A fitted model's guesses for real and hypothetical materials (not calculations)

Formula	Symmetry	Method	Hole effective mass [mₑ]
C14H11ClNb2O4S	P2_1	ML-r2SCAN+rVV10	10.1
Ca2Ti2CoF14	P63/m	ML-r2SCAN+U	48
B13H10Br2N2	C2/c	ML-r2SCAN+rVV10	7.7
Cs2NaAu3C6N6	P6_3/mmc	ML-DFT-r2SCAN	1.45